Estimates for ideal, clean interfaces

P-3m1 PdTe2(0001) on Pm-3m MgAu(111); ML-r²SCAN+rVV10; work of separation: 1.26 J/m^2
chalcopyrite-type ZnSnSb2(101)/t-HfO2(101) interface; ML-r²SCAN+rVV10; work of separation: 0.59 J/m^2
P-43m Cu3NbS4(110) on Pnma CsPbBr3(010); ML-r²SCAN+rVV10; work of separation: 0.62 J/m^2
rhombohedral NiS(11-20)/rhombohedral BiI3(01-12) interface; ML-r²SCAN+rVV10 (remark: this method failed a lab check: work of separation); work of separation: 0.42 J/m^2
Ta2Si(112) (CuAl2 structure) covered by Pb(111); ML-r²SCAN+rVV10 (remark: this method has passed no lab check, and failed one on pairs that react); work of separation: 2 J/m^2
Al-terminated Ta2AlC(0001) (211 MAX structure) covered by Cu(111); ML-r²SCAN+rVV10 (remark: this method has passed no lab check, and failed one on pairs that react); work of separation: 3.43 J/m^2
CsCl-type VTc(111)/orthorhombic Cu2ZnSiS4(010) interface; ML-r²SCAN+rVV10 (remark: this method failed a lab check: work of separation); work of separation: 2.24 J/m^2
body-centered cubic Nb(100)/β-Co(110) interface; ML-r²SCAN+rVV10; work of separation: 4.36 J/m^2
face-centered cubic Rh(110)/rhombohedral RbTmO2(10-14) interface; ML-r²SCAN+rVV10 (remark: this method failed a lab check: work of separation); work of separation: 1.62 J/m^2
tetragonal Ti5Si4(001)/rutile-type CoF2(110) interface; ML-r²SCAN+rVV10 (remark: this method failed a lab check: work of separation); work of separation: 1.98 J/m^2
L12 ScRh3(110)/bixbyite-type Pr2O3(110) interface; ML-r²SCAN+rVV10 (remark: this method failed a lab check: work of separation); work of separation: 2.2 J/m^2
tetragonal W2B(101)/cubic HoTl(100) interface; ML-r²SCAN+rVV10; work of separation: 3.84 J/m^2
CaF2-type NiSi2(110)/cubic YPd3(100) interface; ML-r²SCAN+rVV10; work of separation: 3.29 J/m^2
InSe(0001) [P-6m2]/tetragonal Ba2OTe(001) interface; ML-r²SCAN+rVV10; work of separation: 0.31 J/m^2
CsCl-type YAg(100)/cubic LaTe(100) interface; ML-r²SCAN+rVV10; work of separation: 1.27 J/m^2
cubic ZrB12(110)/hexagonal Ti2InN(0001) interface; ML-r²SCAN+rVV10; work of separation: 5.49 J/m^2
orthorhombic FeAl3Si2(110)/orthorhombic RbO(011) interface; ML-r²SCAN+rVV10 (remark: this method failed a lab check: work of separation); work of separation: 0.42 J/m^2
RuO2(101) (rutile structure) covered by Ir(001); ML-r²SCAN+rVV10 (remark: this method has passed no lab check, and failed one on pairs that react); work of separation: 3.1 J/m^2
TiSi2(001) [Fddd]/tetragonal Nb4N5(100) interface; ML-r²SCAN+rVV10; work of separation: 2.36 J/m^2
monoclinic Nb2Se3(10-1)/cubic SrMg(110) interface; ML-r²SCAN+rVV10; work of separation: 1.28 J/m^2
P4/mmm TiAl(001) on P4/mmm K2PdCl4(001); ML-r²SCAN+rVV10 (remark: this method failed a lab check: work of separation); work of separation: 0.25 J/m^2
cubic YZn(100)/tetragonal Cu2CdGeSe4(001) interface; ML-r²SCAN+rVV10 (remark: this method failed a lab check: work of separation); work of separation: 2.73 J/m^2
anticotunnite Cs2S(100)/tetragonal CaO2(001) interface; ML-r²SCAN+rVV10; work of separation: 0.39 J/m^2
cubic LuMg(100)/tetragonal Fe2B(001) interface; ML-r²SCAN+rVV10; work of separation: 4.56 J/m^2